Estimates, from a fitted model

# ML-estimated heat of formation [eV per atom]; ML-estimated elastic modulus [GPa]; ML-estimated shear modulus [gigapascals]; ML-estimated θ_D [K]; ML-estimated bulk modulus [GPa]
Ge₄P₂.₂₅As₀.₄: -0.09 100 41.4 345 53
Mg₇P₂K₈O₁₆: -2.65 80 31.8 451 66
thallium triiodide: -0.34 15 5.8 92.1 10
Na8N2Se: -0.38 42 17.3 325 30
MoK₂Se₄: -0.87 17 6.6 147 15
Sm₂K₃H₉: -0.48 45 18.7 324 27
lutetium oxyfluoride (R3̄m, no. 166): -4.18 200 76 385 150
Y₂SeO₂: -3.57 160 65 415 110
P₃Fe₂: -0.46 320 134 697 170
Cr₂YP₂ (I4/mmm, no. 139): -0.92 170 64 421 100
VTe₆: -0.13 30 11.5 134 25
RbHCl₂: -1.54 17 6.7 179 14
Zn₀.₉₅Co₀.₀₅S: -1.01 90 31.9 337 76
Mo₀.₅Pt₂W₀.₅: -0.29 360 136 336 290
HfFe: -0.29 240 95 365 160
V₆Ba₇O₂₂: -2.99 64 25.0 300 48
Li₃Te₂: -1.03 34 13.5 221 26
Ru2S3: -0.56 220 89 460 170
Nd2Ga (Cmcm): -0.50 63 24.0 211 49
F₁₃Nb₂RbZn: -3.17 37 15.0 251 20
CaRuIr₂O₆: -1.44 170 66 374 200
gold(III) selenide (Fdd2, no. 43): 0.01 34 13.0 147 31
LaAl₀.₂Ni₄.₈: -0.28 160 60 371 140
AlNa₃N₂: -0.61 90 36.5 506 65
HfAl₀.₇₉Zn₂.₂₁: -0.39 170 67 346 110
SrMgC₂O₆: -2.43 100 40.4 492 80
Hf3Gd2O9: -3.84 230 93 454 170
NiAl₂H₈ (P4₂nm, no. 102): -0.03 76 30.7 574 41
Ba₄OF₆: -3.93 68 26.0 265 58
Co₂RbI₅: -0.65 15 5.7 107 12
BiHo₂ (P6₃/mmc, no. 194): -0.80 80 32.1 192 62
In2PbO4 (P21/c): -1.67 110 42.1 295 120